Machine-learning estimates, not calculations

Task: estimate the estimated r²SCAN+rVV10 result for I4/m Hf5Te4(100) on Pn-3m SiC2N4(110) (remark: this method failed a lab check: work of separation).
Answer: work of separation W_sep 0.81 J/m²